Machine-learning estimates, not calculations

According to ML-estimated HSE06, the first-neighbour pair formed by Mg at a site normally held by Ga and Be at an interstitial site in zinc-blende GaAs (F-43m) has an energy lowering upon pairing, Mg_Ga(-1) + Be_i(+2) → Mg_Ga–Be_i(+1) of 0.9 eV.

According to estimated r2SCAN, vacancy-mediated W_In (V_In partner), q = 0 in bixbyite In2O3 has a long-range migration barrier of 3.34 eV.

According to ML-estimated HSE06, C on O's site next to interstitial N in cuprite Cu2O has a binding energy for C_O(0) + N_i(+1) → C_O–N_i(+1) of 2.52 eV.

According to estimated HSE06, Al on Ti's site next to interstitial Cu in anatase TiO2 (I41/amd) has a binding energy for Al_Ti(-1) + Cu_i(+1) → Al_Ti–Cu_i(0) of 0.35 eV.

At the estimated HSE06 level, Hf on Si's site next to interstitial Fe in α-quartz SiO2 (remark: shallow levels aren't counted) shows a transition level above valence band (+1/0) of 4.14 eV.

According to estimated HSE06, Ca on Al's site next to La on Al's site in θ-Al2O3 has a binding energy (positive if they attract) (Fermi level at the valence band's top) of 0.08 eV.

At the ML-HSE06 level, niobium replacing a germanium atom paired with sulfur at a germanium site in zinc-blende SiGe (an ordered alloy) (remark: shallow levels aren't counted) shows a transition level above valence band (+2/+1) of 0.24 eV.

At the ML-estimated HSE06 level, one O atom in an interstitial position with substitutional N on the Se site as its nearest neighbour in zinc-blende ZnSe (remark: shallow levels aren't counted) shows a (+1/0) level measured from the valence band maximum of 0.02 eV.

According to estimated r2SCAN, B(i) with charge +3 in zinc-blende ZnTe has a long-range migration barrier of 0.89 eV.

At the ML-estimated HSE06 level, Be at an Al site next to an In_Al substitution in wurtzite AlN (remark: shallow levels aren't counted) shows a transition level below conduction band (0/-1) of 4.57 eV.

At the ML-predicted HSE06 level, the Ge_Ga-Ti_In pair in CuAu-I ordered InGaAs2 (P-4m2) (an ordered alloy) shows a binding energy with pair and constituents neutral of -0.27 eV.

At the ML-r2SCAN level, interstitially diffusing F in Ag (Fm-3m) (fcc) shows a kinetic barrier to long-range diffusion of 0.33 eV.

According to estimated r2SCAN, interstitial Sn with charge +2 in LaAlO3 (R-3c) (rhombohedral) has a migration barrier of 1.48 eV.

According to ML-predicted HSE06, Ge on Sc's site next to interstitial H in bixbyite Sc2O3 has a binding energy (positive if they attract) (Ge_Sc(+1) + H_i(+1) → Ge_Sc–H_i(+2)) of 0.07 eV.

According to estimated HSE06, a vacant F site beside I at a F site in fluorite CaF2 has a binding energy (positive if they attract) (I_F(+1) + v_F(+1) → I_F–v_F(+2)) of 0.7 eV.

At the estimated HSE06 level, Re on In's site next to Zn on In's site in cubic InP (F-43m) (remark: shallow levels aren't counted) shows a 0/-1 level relative to the VBM of 1.33 eV.